Estimates for ideal, clean interfaces

| Formula | Functional | Ideal work of separation [J/m²] |
|---|---|---|
| GaS (0001)/Cu2GeS3 (010) junction | surrogate r²SCAN+rVV10 | 0.21 |